crystal; space group; theory; rms Fermi velocity [×10⁵ m/s]
monoclinic Mg13Rh; C2/m; ML-DFT (r2SCAN); 7.53
hexagonal HfRh6B4; P-6m2; ML-DFT (r2SCAN); 4.40
monoclinic Ti2IrS6; C2/m; ML-r2SCAN+rVV10; 3.67
tetragonal Ba4CuZn; P4/mmm; ML-DFT (r2SCAN); 3.89
Ba8PdSb2; C2/m; ML-DFT (r2SCAN); 2.08
orthorhombic AuIr2S4; Imm2; ML-DFT (r2SCAN); 2.40
cubic Zr2Nb2CuGe3N; F-43m; ML-DFT (r2SCAN); 2.93
tetragonal Ti5RuIr4; P4/mmm; ML-DFT (r2SCAN); 3.97
hexagonal Ta3Cu4; P63/m; ML-DFT (r2SCAN); 2.90
orthorhombic Ba2Rh2Al; Immm; ML-DFT (r2SCAN); 5.05
YPtH; Cmcm; ML-DFT (r2SCAN); 6.10
tetragonal CaFeRuAg2; I-4m2; ML-DFT (r2SCAN); 4.30